Machine-learning estimates, not calculations

monoclinic HfO2 (P21/c), N on O's site next to Sc on Hf's site by estimated HSE06 -> binding energy of the pair in charge state +3 1.47 eV